{"formula": "WPt2Si3", "sg": "Amm2, No. 38", "xc": "ML-DFT (r2SCAN)", "predicted energy band gap [eV]": 0.00}